Machine-learning estimates, not calculations

crystal & space group & system & theory & migration barrier [eV] \\
\hline
silicon carbide & #216 & calcium diffusing interstitially, 3C, 2+ charge state & ML-estimated DFT (r2SCAN) & 2.25 \\